Estimated by a model fitted to DFT

3C-silicon carbide, Ge–C defect pair (Ge_Si–C_i) by surrogate HSE06 (remark: shallow levels aren't counted) => transition level ε(2+/1+) measured from the VBM 1.01 eV